Surrogate-model predictions

Task: estimate the ML-r²SCAN+rVV10 result for I4/mcm W2B(001) on Fm-3m ThP(100).
Answer: work of separation W_sep 3.14 J/m^2